Machine-learning estimates, not calculations

According to ML-predicted HSE06, the Ge_C-C_i pair in 4H-SiC (space group P63mc) (remark: shallow levels aren't counted) has an energy of the +1/0 transition below the conduction band bottom of 1.39 eV. According to estimated HSE06, the W-on-Ga substitution immediately neighbouring one Si atom in place of a host N atom in wurtzite GaN (space group P63mc) (remark: shallow levels aren't counted) has a +1/0 thermodynamic level below the CBM of 0.71 eV. According to surrogate HSE06, substitutional Fe on the Zn sublattice beside substitutional Ag on the Zn sublattice in B4 ZnO (remark: shallow levels aren't counted) has a charge transition level (0/-1) below the conduction band minimum of 0.21 eV. At the ML-HSE06 level, the Sn_In-N_i pair in crystalline InGaZnO4, with Ga and Zn ordered in rows (remark: shallow levels aren't counted) shows a charge transition level (+1/0) below the conduction band minimum of 1.2 eV. According to ML-HSE06, a Cr interstitial beside a missing O atom in bixbyite In2O3 (remark: shallow levels aren't counted) has a transition level below conduction band (+1/0) of 0.08 eV.